# Approximate values from a learned model for possibly hypothetical materials (not first-principles results)

Ce2OBi5 (P3221, No. 154) / ML-r2SCAN+U / E_f: -1.1 eV atom⁻¹
Y9Sc2ZnGa4 (P-3m1, No. 164) / ML-r²SCAN / bulk modulus K: 58 GPa
amorphous Al0.76Sr0.14Si0.1O1.229N0.168 / ML-r²SCAN (remark: a learned potential made the glass) / static dielectric constant: 9
Sr2Re2H9F9 (Pm, No. 6) / ML-r²SCAN / electron band mass: 13 m₀
Ca3MgAg2Sn6 (R3m, No. 160) / ML-PBEsol / intrinsic resistivity at 300 K: 49 uOhm cm
Ir5Sc6Bi (I4mm, No. 107) / ML-r²SCAN / intrinsic resistivity at 300 K: 20 uOhm cm
BaZnCo2F8 (P-1, No. 2) / ML-HSE06 / estimated band gap Eg: 4.9 eV
Na13VRe3N11 (P4/nmm, No. 129) / ML-r²SCAN / static relative permittivity: 9
(0001) Y2Al8Fe7Au4 surface (P3m1, No. 156) / ML-r2SCAN+D3 / specific surface energy: 1.3 J m-2
amorphous B60Fe40 oxide / ML-r2SCAN with HSE06's shift (remark: a learned potential made the glass; this method failed a lab check) / estimated Eg (Tauc): 4.3 eV
amorphous 63.9ZrO2–27.9Ta2O5–8.2Lu2O3 (mol%) / ML-r2SCAN+rVV10 (remark: a learned potential made the glass) / energy of formation ΔEf: -3.4 eV atom⁻¹
K8Mn3FeBr4Cl12 (P-1, No. 2) / ML-r2SCAN+U+rVV10 / estimated band gap Eg: 3.0 eV
Mo5Re2C7 (Amm2, No. 38), neutral carbon vacancy (V_C), C-rich / ML-PBEsol / ΔEf: 2.0 eV
Ru2ZrAl (C2/m) / ML-r²SCAN / estimated band gap Eg: 0.0 eV
(01-12) Ag7S4 surface (P3, No. 143) / ML-r²SCAN / work function: 5.5 eV
Na2CeGeSe4 (P2/m) / ML-r2SCAN and r2SCAN+rVV10 / electronic contribution to the dielectric constant: 9